Rough figures, taken from calculations and perturbed at random

| Crystal | Symmetry | Case | Method | Remark | Result |
|---|---|---|---|---|---|
| cubic Sc2O3 | - | defect pair of a vacancy on the Sc sublattice and N on the O site | approximate DFT-HSE06 | - | binding energy for N_{O}^{0} + V_{Sc}^{3-} → (N_{O}-V_{Sc})^{3-} (energy cost of separating the pair) 0.57 eV |
| wurtzite GaN | - | defect pair of H in an interstitial position and Fe on the Ga site | approximate DFT-HSE06 | - | ε(0/1+) − E_v 1.58 eV |
| monoclinic Ga2O3 | - | defect pair of interstitial O and Al on the Ga site | approximate DFT-HSE06 | - | ε(0/1+) − E_v 1.59 eV |
| SiO2 | P3_221, no. 154 | diffusion of interstitial S, α-quartz, 2- charge state | approximate DFT-HSE06 | - | migration energy (E_m) parallel to [0 0 1] 0.32 eV |
| 4H-SiC | P6_3mc, no. 186 | defect pair of interstitial C and S on the C site | approximate DFT-HSE06 | S_C–C_i(0) has rearranged away from the named sites | ε(0/1+) − E_v 1.14 eV |
| hexagonal La2O3 | P-3m1, no. 164 | defect pair of Zr on the La site and Ge on the La site | approximate DFT-HSE06 | - | binding energy for Ge_{La}^{1+} + Zr_{La}^{1+} → (Ge_{La}-Zr_{La})^{2+} (energy cost of separating the pair) 0 eV |
| wurtzite AlN | P6_3mc, no. 186 | defect pair of a vacancy on the Al sublattice and Zn on the Al site | approximate DFT-HSE06 | Zn_Al–v_Al(-4) may not be converged; Zn_Al–v_Al can rearrange into a lower defect | E_c − ε(4-/3-) 2.21 eV |
| HfO2 | Pca2_1, no. 29 | diffusion of interstitial Mo, polar orthorhombic, 2+ charge state | approximate DFT-r2SCAN | If the spin changes on the way, to 2 unpaired electrons, the barrier in r2SCAN could be as low as 2.79 eV; If the spin changes on the way, to 2 unpaired electrons, the barrier in HSE06 could be as low as 2.98 eV | migration energy (E_m) parallel to [1 0 0] 3.09 eV |
| bixbyite In2O3 | - | defect pair of Si on the In site and C on the O site | approximate DFT-HSE06 | C_O–Si_In(+3) has rearranged away from the named sites | binding energy for C_{O}^{2+} + Si_{In}^{1+} → (C_{O}-Si_{In})^{3+} (energy cost of separating the pair) 1.62 eV |
| 2H-WS2 | P63/mmc | C on S's site next to interstitial H | approximate DFT-HSE06 | - | binding energy for C_{S}^{1-} + H_{i}^{0} → (C_{S}-H_{i})^{1-} (energy cost of separating the pair) 4.01 eV |
| beta-Si3N4 | P63/m | Si on N's site next to a vacancy of N | approximate DFT-HSE06 | - | binding energy for Si_{N}^{2+} + V_{N}^{1+} → (Si_{N}-V_{N})^{3+} (energy cost of separating the pair) -0.34 eV |
| zinc-blende GaAs | F-43m | O on As's site next to Si on Ga's site | approximate DFT-HSE06 | O_As–Si_Ga(-2) has rearranged away from the named sites | ε(2-/0) − E_v 1.25 eV |
| rutile GeO2 | P42/mnm | F on O's site next to Sb on Ge's site | approximate DFT-HSE06 | - | ε(0/2+) − E_v 3.31 eV |
| c-Si | - | defect pair of Te at a substitutional site and Se at a substitutional site | approximate DFT-HSE06 | - | binding energy for Se_{Si}^{0} + Te_{Si}^{0} → (Se_{Si}-Te_{Si})^{0} (energy cost of separating the pair) 1.2 eV |
| zincite (ZnO) | - | defect pair of S on the O site and N on the O site | approximate DFT-HSE06 | N_O–S_O can rearrange into a lower defect | binding energy for N_{O}^{0} + S_{O}^{0} → (N_{O}-S_{O})^{0} (energy cost of separating the pair) 0.26 eV |
| B1 MgO | - | defect pair of a vacancy on the Mg sublattice and Ga on the Mg site | approximate DFT-HSE06 | - | binding energy for Ga_{Mg}^{1+} + V_{Mg}^{1+} → (Ga_{Mg}-V_{Mg})^{2+} (energy cost of separating the pair) -0.42 eV |